Rough figures, taken from calculations and perturbed at random.

In the case of a W substitutional on Hf next to a C substitutional on O in monoclinic hafnium dioxide (remark: C_O–W_Hf(+5) has rearranged away from the named sites; the host may rearrange around C_O–W_Hf(+4); C_O–W_Hf can rearrange into a lower defect), the (4+/5+) level's depth below the conduction band minimum from approximate DFT-HSE06 is 3.41 eV.
For a system consisting of diffusion of the Li_{Zn}-V_{Zn} complex in zinc blende ZnSe (q=-3) (remark: The guest and the vacancy have formal charges of one sign, so they may repel, and be kept together only by the definition), the approximate DFT-r2SCAN highest saddle-point energy for solute jumps is 0.0 eV.
For a system consisting of the Si0.5Ge0.5-on-Ge(001) heterojunction (remark: the alloy is an ordered stand-in), the approximate DFT-HSE06 valence-band edge of Si0.5Ge0.5 above that of Ge is 0.09 eV.
Entry for GaSb(110) grown on AlP(110): approximate r2SCAN+rVV10 with HSE06 band edges valence-band edge of GaSb above that of AlP = about 1.26 eV.
For the conduction-band edge of CdI2 above that of Bi2Te2S for a CdI2/Bi2Te2S van der Waals heterostructure, the approximate r2SCAN+rVV10 with HSE06 band edges value is about 1.46 eV.
Based on approximate DFT-r2SCAN, the impurity energy in bulk Si0.5Ge0.5 relative to bulk silicon for the Si0.5Ge0.5/Si(001) heterojunction with In on an interfacial Ge or Si site (1.69×10¹⁴ per cm²) (remark: the alloy is an ordered stand-in) is estimated at -0.3 eV.
At the approximate dielectric-dependent hybrid + SOC level, the conduction-band edge of PbZr0.5Ti0.5O3 above that of KTa0.75Nb0.25O3 for a KTa0.75Nb0.25O3/PbZr0.5Ti0.5O3 heterostructure (substrate: NdScO3(001)) (remark: this method failed a lab check: barrier for electrons) is 0.7 eV.
